Sc$_{4}$Bi$_{2}$SbSe [P2/m, No. 10] by ML-r²SCAN+rVV10 -> single-crystal elastic constant C13 53 GPa
K$_{2}$MnCu$_{2}$GeCl$_{10}$ [C2/c, No. 15] by ML-r²SCAN+U+rVV10 -> single-crystal elastic constant C13 15 GPa